ML-r²SCAN, quasi-harmonic to first order gives Pd7Al13 [Pm] an αV/3 at 300 K (r2SCAN) of 10.8 ppm/K.
ML-r2SCAN meta-GGA gives K3TbF6 [R-3] a bulk modulus K of 30.8 GPa.
ML-r2SCAN meta-GGA gives Mg3GaSb3 [Cc, monoclinic] a bulk modulus K of 42.1 GPa.
ML-r²SCAN+rVV10 with HSE06 band edges gives Zn replacing Al (Zn_Al) in GaAl3Sb4 [P-43m, cubic] (in the growth that favours it most) (remark: further charges may be stable) a defect formation energy at mid-gap of 0.06 eV.